To the reader: each result here is what a machine-learned model estimates the named functional would give, not a calculation or measurement. Some random noise has been added.

For Mo(110) deposited over 9.0e14 Cl atoms per square centimetre on PtSi(111) (MnP structure) (remark: not checked against measurements), surrogate r2SCAN gives the relaxed interfacial work of separation as about 0.0 J/m2.
Within the surrogate r2SCAN+rVV10 approximation, the relaxed work of adhesion for In(101) bonded to VSi-ended A15-type V3Si(001) with C at a dose of 1.2e15 cm^-2 in between (remark: this method has passed no lab check, and failed one on pairs that react) takes the value 1.00 J/m².
Within the surrogate r2SCAN approximation, the relaxed separation work for CoAl(110) on Hf-ended HfB2(0001) (aluminium diboride structure) with 3.5 F atoms per square nanometre between them (remark: not checked against measurements) takes the value about 2.0 J/m².
Note on a layer of W(110) on a substrate of WSi2(110) (molybdenum disilicide structure) with 8.5 Zr atoms per square nanometre sandwiched between them (remark: this method has passed no lab check, and failed one on pairs that react): relaxed adhesion energy (work per area to split the interface, minimized over which surface keeps the impurity) with surrogate r2SCAN+rVV10 is 3.8 J/m2.
For the Cu(001)/ZrN(001) (rock salt structure) boundary decorated with H impurities at 8.4e14 cm⁻² (remark: this method has passed no lab check, and failed one on pairs that react), we find the surrogate r2SCAN+rVV10 relaxed separation work (lower of the values for leaving the impurity on the film or on the substrate) to be 1.82 J/m2.
System: the In(101)/B-ended Mo2B(001) (CuAl2 structure) interface with P at an areal density of 14.2 nm^-2 (remark: this method has passed no lab check, and failed one on pairs that react); functional: surrogate r2SCAN+rVV10; work of separation: 0.8 J/m2.
The work of adhesion (energy per area to part the interface into relaxed surfaces, leaving the impurity where the energy is lower) for Re(0001) in contact with zircon-type YVO4(100) across an interface containing F at 13.5 atoms per nm² (remark: this method failed a lab check: a work of adhesion's change between two substrates), according to surrogate r2SCAN+rVV10, is 0.4 J/m².
The short answer is that the surrogate r2SCAN relaxed work of adhesion for the Na(110)/Sn-ended 211 MAX-type Zr2SnC(0001) interface with O at a dose of 9.7e14 cm^-2 (remark: not checked against measurements) is 1.3 J/m².
Using surrogate r2SCAN+rVV10, we find that the interfacial work of separation (both surfaces relaxed, impurity retained by the one that binds it more strongly) for Pt(111) in contact with B-ended rhenium diboride-type ReB2(0001) across an interface containing 1.4e15 Ti atoms per square centimetre (remark: this method has passed no lab check, and failed one on pairs that react) is 7.1 J/m2.
[surrogate r2SCAN] The relaxed film-substrate work of separation for Ti-ended Mn5Si3-type Ti5Si3(0001) coated with Nb(110), with F at 13.9 atoms per nm² at the boundary (remark: not checked against measurements) is 1.18 J/m².
Within surrogate r2SCAN, the relaxed film-substrate work of separation for an interface holding 12.9 atoms/nm² of N between Au(111) and Ti-ended Ti2SC(0001) (211 MAX structure) (remark: not checked against measurements) comes to 0.1 J/m².
Result for Sr(001) deposited over Cr at 1.88 monolayer coverage on Ti-ended Ti5Si3(0001) (Mn5Si3 structure) (remark: not checked against measurements), surrogate r2SCAN level, work of adhesion (energy per area to part the interface into relaxed surfaces, leaving the impurity where the energy is lower): 1.4 J/m2.
Here the relaxed separation energy per unit area for a film of Sc(0001) on Si2N2O(110) (sinoite structure) with N at 12.9 atoms per nm² at the interface (remark: this method failed its lab check) is given by surrogate r2SCAN+rVV10 as 2.23 J/m2.
If surrogate r2SCAN+rVV10 is used for an overlayer of Au(111) on WB(112) (α-MoB structure) with 1.2e15 atoms/cm² of N at the buried interface (remark: this method has passed no lab check, and failed one on pairs that react), the resulting work of separation after relaxation is 1.1 J/m2.
For a system consisting of Ir(111) on Ti-ended 211 MAX-type Ti2AlN(0001) with 13.1 atoms/nm² of O trapped beneath the film (remark: not checked against measurements), the surrogate r2SCAN relaxed adhesion energy (work per area to split the interface, minimized over which surface keeps the impurity) is 0.3 J/m2.
For HfO2(111) (baddeleyite structure) coated with Ir(111), with Cl impurities at 2.1e14 cm⁻² at the boundary (remark: not checked against measurements), the work of separation (relaxed separated slabs minus the joined interface, per unit area, with the impurity on its preferred side) at the surrogate r2SCAN level of theory is 0.3 J/m².
The surrogate r2SCAN value of the work of separation (relaxed separated slabs minus the joined interface, per unit area, with the impurity on its preferred side) for the NiAl(110)-on-α-MoB-type WB(110) interface carrying B at a dose of 8.9e14 cm^-2 (remark: not checked against measurements) is about 2.62 J/m2.
According to surrogate r2SCAN, the relaxed work of separation (impurity left on the energetically preferred surface) for Ti-ended Ti5Si3(0001) (Mn5Si3 structure) covered first with F at a coverage of 0.57 ML and then with Al(111) (remark: not checked against measurements) equals 0.60 J/m2.
